Learned estimates of DFT results for possibly hypothetical materials (not calculations).

| Formula | Theory | Remark | Estimated Tauc-plot optical bandgap [eV] |
|---|---|---|---|
| amorphous Ta$_2$O$_5$-ZrO$_2$-Y$_2$O$_3$ (33.3 mol% Ta$_2$O$_5$ and 8.5 mol% Y$_2$O$_3$, balance ZrO$_2$) | ML-r2SCAN with HSE06's shift | a learned potential made the glass; this method failed a lab check | 4.84 |
| amorphous Sb$_{69}$Se$_{31}$ | ML-r2SCAN with HSE06's shift | a learned potential made the glass; this method failed a lab check | 0.37 |
| amorphous Si$_{0.67}$Y$_{0.25}$Al$_{0.08}$O$_x$N$_y$ (N/(N+O) = 0.5) | ML-r2SCAN with HSE06's shift | a learned potential made the glass; this method failed a lab check | 4.63 |
| amorphous Zr63Cu37 oxide | ML-r2SCAN with HSE06's shift | a learned potential made the glass; this method failed a lab check | 4.20 |
| amorphous Ge$_{26}$S$_{11}$Sb$_{40}$Te$_{23}$ | ML-r2SCAN with HSE06's shift | a learned potential made the glass; this method failed a lab check | 0.32 |
| amorphous Ti68Al32 oxide | ML-r2SCAN with HSE06's shift | a learned potential made the glass; this method failed a lab check | 4.10 |
| amorphous HfO$_2$-Al$_2$O$_3$ (25 mol% Al$_2$O$_3$, balance HfO$_2$) | ML-r2SCAN with HSE06's shift | a learned potential made the glass; this method failed a lab check | 5.68 |
| amorphous Zr57Cu43 oxide | ML-r2SCAN with HSE06's shift | a learned potential made the glass; this method failed a lab check | 4.13 |
| amorphous As$_{16}$B$_{14}$Sb$_6$Te$_{64}$ | ML-r2SCAN with HSE06's shift | a learned potential made the glass; this method failed a lab check | 0.77 |
| amorphous Ta$_{0.91}$Al$_{0.09}$O$_x$N$_y$ (N/(N+O) = 0.19) | ML-r2SCAN with HSE06's shift | a learned potential made the glass; this method failed a lab check | 3.78 |
| amorphous Y$_2$O$_3$-SiO$_2$-B$_2$O$_3$ (36.1 mol% Y$_2$O$_3$ and 2.8 mol% B$_2$O$_3$, balance SiO$_2$) | ML-r2SCAN with HSE06's shift | a learned potential made the glass; this method failed a lab check | 6.22 |
| amorphous Cu62Ge26Nb12 oxide | ML-r2SCAN with HSE06's shift | a learned potential made the glass; this method failed a lab check | 3.80 |
| amorphous Hf$_{0.7}$La$_{0.3}$O$_x$N$_y$ (N/(N+O) = 0.28) | ML-r2SCAN with HSE06's shift | a learned potential made the glass; this method failed a lab check | 3.64 |
| amorphous Ge36Sb37Te27 | ML-r2SCAN with HSE06's shift | a learned potential made the glass; this method failed a lab check | 0.27 |
| amorphous Si50Mo28Al22 oxide | ML-r2SCAN with HSE06's shift | a learned potential made the glass; this method failed a lab check | 4.36 |
| amorphous Ag$_{18}$As$_{23}$In$_7$Se$_{52}$ | ML-r2SCAN with HSE06's shift | a learned potential made the glass; this method failed a lab check | 1.04 |
| amorphous As$_{20}$Se$_{45}$Si$_{35}$ | ML-r2SCAN with HSE06's shift | a learned potential made the glass; this method failed a lab check | 1.99 |
| amorphous Ag62Zr38 oxynitride with 26% N | ML-r2SCAN with HSE06's shift | a learned potential made the glass; this method failed a lab check | 2.44 |
| amorphous Si$_{0.68}$Ba$_{0.24}$Sr$_{0.08}$O$_x$N$_y$ (N/(N+O) = 0.14) | ML-r2SCAN with HSE06's shift | a learned potential made the glass; this method failed a lab check | 5.42 |
| amorphous S$_{14}$Se$_{42}$Sr$_{34}$Te$_{10}$ | ML-r2SCAN with HSE06's shift | a learned potential made the glass; this method failed a lab check | 1.85 |
| amorphous Hf50Zr26Ta24 oxide | ML-r2SCAN with HSE06's shift | a learned potential made the glass; this method failed a lab check | 4.93 |
| amorphous Hf41In14Se45 | ML-r2SCAN with HSE06's shift | a learned potential made the glass; this method failed a lab check | 2.09 |
| amorphous P$_{23}$Se$_{17}$Si$_9$Te$_{51}$ | ML-r2SCAN with HSE06's shift | a learned potential made the glass; this method failed a lab check | 0.83 |
| amorphous Si$_{0.76}$Zr$_{0.16}$B$_{0.08}$O$_x$N$_y$ (N/(N+O) = 0.21) | ML-r2SCAN with HSE06's shift | a learned potential made the glass; this method failed a lab check | 4.52 |
| amorphous Hf$_{0.74}$Sr$_{0.26}$O$_x$N$_y$ (N/(N+O) = 0.19) | ML-r2SCAN with HSE06's shift | a learned potential made the glass; this method failed a lab check | 3.98 |
| amorphous S$_{33}$Te$_{35}$Y$_{32}$ | ML-r2SCAN with HSE06's shift | a learned potential made the glass; this method failed a lab check | 1.63 |
| amorphous Ti$_{0.65}$Te$_{0.35}$O$_2$ | ML-r2SCAN with HSE06's shift | a learned potential made the glass; this method failed a lab check | 3.67 |
| amorphous Se$_{41}$Te$_{59}$ | ML-r2SCAN with HSE06's shift | a learned potential made the glass; this method failed a lab check | 0.64 |
| amorphous Hf95Te5 oxide | ML-r2SCAN with HSE06's shift | a learned potential made the glass; this method failed a lab check | 4.91 |
| amorphous In$_7$Se$_{14}$Te$_{79}$ | ML-r2SCAN with HSE06's shift | a learned potential made the glass; this method failed a lab check | 0.59 |
| amorphous Hf$_{0.56}$Al$_{0.44}$O$_x$N$_y$ (N/(N+O) = 0.2) | ML-r2SCAN with HSE06's shift | a learned potential made the glass; this method failed a lab check | 4.23 |
| amorphous In$_{0.3}$Si$_{0.7}$ | ML-r2SCAN with HSE06's shift | a learned potential made the glass; this method failed a lab check | 1.00 |